Machine-learned estimates follow: all values approximate what the named method would give, and none is a calculation or measurement. Some random noise has been added.

We report the ML-predicted r2SCAN energy of segregation (dopant at the optimal interface site minus dopant in the semiconductor) for the H_i defect at the Re/Ge(110) interface (remark: an idealized interface) as -1.6 eV.
Evaluating the solute segregation energy (energy with the dopant at its preferred interface site less that with it in the semiconductor) for an extra Co atom between lattice sites where Au2Ga meets Si(001) (remark: an idealized interface) with ML-predicted r2SCAN gives about -1.2 eV.
Turning to N on the Si sublattice in the interfacial region of V3Si (A15)/Si(110) (remark: an idealized interface), the ML-predicted r2SCAN segregation energy per dopant atom amounts to about -1.47 eV.
Using ML-predicted r2SCAN, we find that the segregation energy for S at an interstitial site at the Hf3Si2/Si(111) interface (remark: an idealized interface) is -2.24 eV.
Within ML-predicted r2SCAN, the bulk-to-interface transfer energy (dopant energy at the best interface site minus that in the semiconductor) for C occupying one Si site at the plane of contact between Au (fcc) and Si(111) (remark: an idealized interface) comes to -0.37 eV.
